A machine-learned model estimated all of the following values to approximate the stated functional; they are not calculations or measurements. Some random noise has been added.

Q: What is the ML-HSE06 neutral-pair binding energy for the 1NN complex of C occupying one O site with the Si-on-Ge substitution in quartz-type GeO2? A: -0.7 eV.
For the binding energy (energy released when two neutral defects form a neutral pair) of a complex of a single Si atom replacing Se and Nb substituting for W at nearest-neighbour separation in monolayer WSe2, ML-HSE06 yields 0.88 eV.
The ML-HSE06 data give the pair dissociation energy (energy needed to split the neutral pair into isolated neutral defects) for the 1NN complex of a single Au interstitial with the Zr_Si substitutional defect in Si3N4 as 0.6 eV.
When O at an interstitial site next to a single Cr atom replacing Ga in crystalline InGaZnO4, with Ga and Zn ordered in rows is treated with ML-HSE06, the defect binding energy (pair and separate parts all uncharged, positive means bound) is 1.38 eV.
For the nearest-neighbour pair of Zn at an interstitial site and the Bi_N substitutional defect in cubic BN, the ML-HSE06 binding energy (energy released when two neutral defects form a neutral pair) is -1.2 eV.
What does ML-HSE06 give for the binding energy (separated minus paired, all defects neutral) of one O atom in place of a host Sb atom in the first coordination shell of Si at a site normally held by Ga in GaSb (F-43m)? 0.0 eV.
The pair binding energy that ML-HSE06 assigns to InP with N substituting for P sitting right next to a single N atom replacing P (remark: all defects neutral) is about 0.1 eV.
The ML-HSE06 pair binding strength (energy by which the neutral pair lies below its separate neutral constituents) for the nearest-neighbour configuration of an interstitial Pt atom and N occupying one F site in CaF2 is 6.7 eV.
If you need the defect binding energy (pair and separate parts all uncharged, positive means bound) for the nearest-neighbour pair of a single vanadium atom replacing W and Ti occupying one W site in monolayer WS2, ML-HSE06 gives about 0.5 eV.
In ML-HSE06, the neutral binding energy (referenced to the two isolated neutral defects, positive if pairing is favoured) associated with the nearest-neighbour configuration of Cd at a site normally held by Ca and Li at a site normally held by Ca in CaF2 is 0.8 eV.
